According to ML-DFT-r2SCAN, tetragonal ZnNb (P4/mmm, no. 123) has an ε″ (interband, 1.25 eV) of 22.5. At the ML-DFT-r2SCAN level, orthorhombic Zn3Au4CaBa2 (Imm2, no. 44) shows an ε″ (interband, 1.25 eV) of 26.3. According to ML-DFT-r2SCAN, CaZn2In2Ga2Bi2 (I212121) has an ε″ (interband, 1.25 eV) of 57.6. At the ML-DFT-r2SCAN level, Y4Al2PS (P2/m) shows an ε″ (interband, 1.25 eV) of 16.7. According to ML-DFT-r2SCAN, trigonal Al2Zn2CaSr (P-3m1, no. 164) has an ε″ (interband, 1.25 eV) of 26.6. At the ML-DFT-r2SCAN level, Na2Ba2In (P4/mbm) shows an ε″ (interband, 1.25 eV) of 19.9. According to ML-DFT-r2SCAN, tetragonal Fe2CoMo (I-4m2, no. 119) has an ε″ (interband, 1.25 eV) of 37.4. According to ML-r2SCAN+rVV10, cubic AgSn4Ge2TeAu3 (F-43m, no. 216) has an ε″ (interband, 1.25 eV) of 31.1.